A fitted model's guesses for possibly hypothetical materials (not calculations).

a-Zn$_{37}$As$_{28}$Se$_{35}$ by ML-r2SCAN+rVV10 (remark: a learned potential made the glass) → formation energy -0.4 eV atom⁻¹
DyOBr in P4/nmm, (001) slab by ML-r2SCAN+rVV10 (remark: 4f levels left out) → ionization energy 7.6 eV
a-Si$_{73}$C$_{20}$H$_{7}$ (2.404 g/cc) by ML-r2SCAN+rVV10 (remark: a learned potential made the glass) → Young's modulus 139 GPa
YVO$_{4}$(100)–Au(001) interface by ML-r2SCAN+rVV10 with HSE06 band edges → E$_{c}$ − E$_{F}$ at the interface 0.7 eV
HfGeO$_{4}$(112)–Rh(111) interface by ML-r2SCAN+rVV10 (remark: this method failed a lab check) → work of interfacial separation per unit area 1.9 J/m2
TaBi$_{3}$Sb$_{2}$O$_{12}$ in P$\bar{1}$ by ML-r2SCAN+rVV10 → predicted VBM–CBM gap 3.2 eV
Sr$_{0.5}$Ca$_{0.5}$HfO$_{3}$/KNbO$_{3}$ heterostructure (substrate: NaNbO$_{3}$(001)) by an ML model of a dielectric-dependent hybrid + spin-orbit coupling (remark: this method failed a lab check) → barrier height for holes going from Sr$_{0.5}$Ca$_{0.5}$HfO$_{3}$ to KNbO$_{3}$ -0.2 eV
Zr$_{5}$Si$_{3}$(0001) (P6$_{3}$/mcm) on top of RbDyO$_{2}$(0001) (R$\bar{3}$m) by ML-r2SCAN+rVV10 with HSE06 band edges (remark: this method failed a lab check; 4f levels left out) → E$_{c}$ − E$_{F}$ at the interface 3.6 eV
CaZrO$_{3}$(001)–Ni(111) interface by ML-r2SCAN+rVV10 with HSE06 band edges → E$_{c}$ − E$_{F}$ at the interface 1.9 eV
antimony telluride in Pnma, I$_{Te}$ defect, in the growth that favours it most by ML-r2SCAN+rVV10 with HSE06 band edges (remark: further charges may be stable) → defect formation energy with E$_{F}$ halfway between the VBM and CBM 0.6 eV
C$_{3}$H$_{8}$NaO$_{6}$P in P2$_{1}$/c by ML-r2SCAN+rVV10 → G 13 GPa
Sc3Cu3Ru2 in Im-3m, neutral Sc vacancy, Sc-rich by ML-r2SCAN → E$_{f}$ 2.7 eV